crystal  symmetry  functional  remark  highest zone-center phonon frequency [cm⁻¹]
Cs3Ga2Ge2Se8  P-1  ML-r²SCAN+rVV10  without LO-TO splitting  324
Gd5Br3Cl2O5  P4/nmm  ML-r²SCAN+U  without LO-TO splitting  595
BeFeVMo3O14  P-62c  ML-r²SCAN+U  without LO-TO splitting  1088
K2CdSiSe4  I-42m  ML-r²SCANh  without LO-TO splitting  424
Pb2Hf7S16  C222  ML-r²SCAN0  without LO-TO splitting  391
Mo2(BO3)F3  R32  ML-r2SCAN  without LO-TO splitting  1174
SrRu(AsO4)2  P-1  ML-r2SCAN  without LO-TO splitting  897
Sr3TiGeN4  Pnna  ML-r2SCAN  without LO-TO splitting  790
In4RhAs2  I4/mcm  ML-r2SCAN  without LO-TO splitting  219
RaSr2S3  P42/n  ML-r²SCAN+rVV10  without LO-TO splitting  248
Rb4Re2O9  P4/n  ML-r²SCAN0  without LO-TO splitting  980
Cu2VSiS4  C222  ML-r2SCAN  without LO-TO splitting  525